A fitted model's guesses for real and hypothetical materials (not calculations).

Within ML-DFT-r2SCAN, Mg3TiSr12 [P4/mmm] is found to have a reflectivity for light of wavelength 633 nm of 67 %.